Formula & Symmetry & Method & Transverse sound velocity [km s⁻¹] \\
\hline
orthorhombic InBa2B2 & Imm2 & ML-r2SCAN meta-GGA & 1.84 \\
La4Mg8Sn3MoO24 & C2/m & ML-r2SCAN+U & 3.59 \\
hexagonal WSc2C & P63/mmc & ML-r2SCAN meta-GGA & 3.02 \\
monoclinic Al4Cu2Ca3 & C2/m & ML-r2SCAN meta-GGA & 3.21 \\
trigonal NbHf3C2As2 & P3m1 & ML-r2SCAN meta-GGA & 3.34 \\
Sr9Zn2Al & P4/mmm & ML-r2SCAN meta-GGA & 1.89 \\
triclinic Bi6Ag2Li4BaK10 & P1 & ML-r2SCAN+rVV10 & 1.52 \\
orthorhombic YAc7F24 & Pnnm & ML-r2SCAN meta-GGA & 2.25 \\
monoclinic AlGaTi4 & C2/m & ML-r2SCAN meta-GGA & 3.80 \\
rhombohedral In6Ga3Ag2 & R-3m & ML-r2SCAN meta-GGA & 1.125 \\
rhombohedral Ti8As13 & R-3 & ML-r2SCAN+U & 3.33 \\
monoclinic Nd4N2Se3 & C2/m & ML-r2SCAN meta-GGA & 2.32 \\
orthorhombic AlCdAgTeSe2 & C2221 & ML-r2SCAN meta-GGA & 1.69 \\
monoclinic Pb2Ni6Al2Nb3O7 & C2/m & ML-r2SCAN meta-GGA & 2.45 \\
rhombohedral CuMn2Ge4 & R-3m & ML-r2SCAN meta-GGA & 2.63 \\
Y3Sc3Sn2Au2S14 & P63 & ML-r2SCAN meta-GGA & 2.27 \\